Formula  Functional  Remark  Predicted Tauc gap [eV]
amorphous Al54Si34B12 oxide  ML-r2SCAN with HSE06's shift  a learned potential made the glass; this method failed a lab check  6.31